Read every value below as a machine-learned estimate of what the stated method would give, not as a calculation or measurement. Some random noise has been added.

The table lists the ML-predicted HSE06 complex binding energy (sum of the two neutral formation energies minus that of the neutral pair) for one Te atom in place of a host As atom with Ag at a site normally held by In as its nearest neighbour in In0.5Ga0.5As, with In and Ga in alternate (001) planes (the real alloy is mostly random) as 0.96 eV.
For P on the O sublattice paired with interstitial Pd at nearest-neighbour distance in wurtzite ZnO (remark: all defects neutral), the pairwise binding energy at the ML-predicted HSE06 level of theory is 2.4 eV.
Going by ML-predicted HSE06, the neutral-pair binding energy for Mg substituting for La adjacent to Ni at a site normally held by La in hexagonal La2O3 should be 0.46 eV.
For the binding energy (cost of moving the two defects far apart, all species neutral) of the As_Si substitutional defect and an extra Hf atom between lattice sites on neighbouring sites in SiC (F-43m), ML-predicted HSE06 yields about 1.0 eV.
With the ML-predicted r2SCAN+rVV10 functional, the work of separation (relaxed, with the impurity staying on whichever surface gives the lower energy) for CuAu(101) on rock salt-type LiF(001) with an amount of S equivalent to 0.58 ML trapped beneath the film (remark: this method failed a lab check: a work of adhesion's change between two substrates) works out to about 0.43 J/m².
When C at a site normally held by Si placed at the Tm (hcp)-on-SiGe(001) interface (remark: an idealized interface) is treated with ML-predicted r2SCAN, the interface segregation energy is -0.86 eV.
For the segregation energy per atom (most stable interface position minus a position inside the semiconductor) for substitutional Te on the Si site at the interface of Gd3Si5 on Si(110) (remark: an idealized interface), the ML-predicted r2SCAN value is -2.75 eV.
For the Br_Ge substitutional defect and Ba occupying one Ge site on neighbouring sites in Ge, ML-predicted HSE06 gives the pair binding strength (energy by which the neutral pair lies below its separate neutral constituents) as 3.12 eV.
With ML-predicted r2SCAN, the work of separation (relaxed, with the impurity staying on whichever surface gives the lower energy) for the CuPd(110)/RuO2(100) (rutile structure) boundary decorated with C at 0.81 monolayer coverage (remark: not checked against measurements) is 0.69 J/m2.
For substitutional As at the amorphous Al2Ti2O7/Si(001) interface (remark: an idealized interface; a learned potential made the glass), we find the ML-predicted r2SCAN bulk-to-interface segregation energy to be -0.68 eV.
Turning to the Cu(111)/Ti-ended Mn5Si3-type Ti5Si3(10-11) stack with 8.2 atoms of F per square nanometre between the layers (remark: not checked against measurements), the ML-predicted r2SCAN relaxed adhesion energy (work per area to split the interface, minimized over which surface keeps the impurity) amounts to 0.6 J/m².
The ML-predicted HSE06 number for the total complex binding energy (summed formation energies of the neutral constituents minus that of the neutral cluster) of a complex of one vacancy and three Ga and one Te on adjoining lattice sites in Ge (Fd-3m) is 4.5 eV.
Within the ML-predicted r2SCAN approximation, the bulk-to-interface segregation energy for a single Pd interstitial where Ti meets Si(110) (remark: an idealized interface) takes the value about -2.2 eV.
Based on ML-predicted HSE06, the defect-defect binding energy for bulk 2H-WSe2 in which the V_W defect has captured interstitial Nb (remark: all defects neutral) is estimated at about 6.48 eV.
With the ML-predicted HSE06 functional, the interstitial-to-cluster binding energy for a monovacancy with two Mg substituted in its first shell in silicon after capturing one Pd atom in an interstitial position (remark: all defects neutral) works out to 2.43 eV.
The defect-pair binding energy (all species neutral, positive for attraction) obtained with ML-predicted HSE06 for the Re_Ge substitutional defect next to Cr substituting for Ge in Ge (Fd-3m) is 1.71 eV.
What does ML-predicted r2SCAN give for the bulk-to-interface segregation energy of a single Sc interstitial sitting between the amorphous Lu0.8Ti0.2O1.6 film and the Si(001) surface (remark: an idealized interface; a learned potential made the glass)? -2.73 eV.
